Wherever a method is named below, the value is a machine-learned estimate of what it would give, not a calculation or measurement. Some random noise has been added.

If surrogate DFT-r2SCAN is used for molybdenum at an interstitial site placed at the ScGe-on-Si (110) interface (remark: an idealized interface), the resulting solute segregation energy (energy with the dopant at its preferred interface site less that with it in the semiconductor) is -1.91 eV.
Next is boron at an interstitial site at the Si (001) face beneath a layer of GdSi2 (remark: an idealized interface), where surrogate DFT-r2SCAN puts the interface segregation energy at -4.0 eV.
The surrogate DFT-r2SCAN value of the segregation energy for tungsten at an interstitial site at the Sc5Si3/Si (111) interface (remark: an idealized interface) is -3.1 eV.
We consider indium on the Si sublattice at the Si (001) face beneath a layer of TiAl3 (remark: an idealized interface), for which the surrogate DFT-r2SCAN interface segregation energy is -1.3 eV.
The surrogate DFT-r2SCAN data give the solute segregation energy (energy with the dopant at its preferred interface site less that with it in the semiconductor) for gallium on a host lattice site at the junction of Sb and Ge (001) (remark: an idealized interface) as -0.5 eV.
For reference, the surrogate DFT-r2SCAN segregation energy (best interface site versus semiconductor bulk, negative values favour pile-up) for the N_i defect at an interface site in the PdAs2/Si (001) stack (remark: an idealized interface) is -2.2 eV.
According to surrogate DFT-r2SCAN, the minimum segregation energy (interface minus semiconductor interior, at the most favourable site) for the carbon-on-Si substitution at the Sb/Si (001) interface (remark: an idealized interface) equals 0.0 eV.
If you need the solute segregation energy (energy with the dopant at its preferred interface site less that with it in the semiconductor) for an interface between Y3Si5 and Ge (110) containing an extra copper atom between lattice sites (remark: an idealized interface), surrogate DFT-r2SCAN gives -1.9 eV.
For one cobalt atom in an interstitial position placed at the LaIr2-on-Si (110) interface (remark: an idealized interface), we find the surrogate DFT-r2SCAN solute segregation energy (energy with the dopant at its preferred interface site less that with it in the semiconductor) to be about -2.8 eV.
Q: What is the surrogate DFT-r2SCAN dopant segregation energy (best interface site relative to the semiconductor interior, negative if the interface is preferred) for a single vanadium interstitial at the interface between Cr3Si and SiGe (110) (remark: an idealized interface)? A: -3.6 eV.
Question: For one boron atom in place of a host Si atom at an interface site in the Ti2Pd/Si (110) stack (remark: an idealized interface), what is the interface segregation energy in surrogate DFT-r2SCAN? Answer: about -1.2 eV.
Note that the surrogate DFT-r2SCAN bulk-to-interface transfer energy (dopant energy at the best interface site minus that in the semiconductor) for beryllium substituting for Si at the junction of ZrGe2 (C49) and SiGe (110) (remark: an idealized interface) is -0.9 eV.
The value we adopt for the surrogate DFT-r2SCAN interface segregation energy (referenced to the dopant inside the semiconductor, negative if the best interface site attracts it) of the magnesium-on-Si substitution at the interface of SiGe (001) with an overlayer of YGe (remark: an idealized interface) is about -1.1 eV.
The surrogate DFT-r2SCAN prediction for the segregation energy (negative when the best interface site is more stable than a site inside the semiconductor) of one boron atom in place of a host Si atom at the interface of SiGe (110) with an overlayer of Ni2Si (Co2Si type) (remark: an idealized interface) is -0.7 eV.
For reference, the surrogate DFT-r2SCAN segregation energy (energy change on moving the dopant from inside the semiconductor to its most stable interface site) for the VNi3/Ge (110) interface with a substitutional boron atom (remark: an idealized interface) is -0.4 eV.
